# ML estimates for possibly hypothetical materials

1. Cs2SmF5 (Pnma), interstitial F: ML-r2SCAN with HSE06 band edges (remark: further charges may be stable; 4f levels left out) acceptor ionization energy (0/-) 2.36 eV
2. Ba2CaWO6(001) with a NaYS2(10-14) overlayer, fit 2: ML-r2SCAN+rVV10 (remark: this method failed a lab check) work of separation 1.43 J m⁻²
3. Bi1 Pd3 Sb2 (Cmcm): ML-r²SCAN G 27.5 GPa
4. monolayer PbI2 on Sn(100): ML-r2SCAN+rVV10 with HSE06 band edges (remark: this method failed a lab check) ΦBn -0.06 eV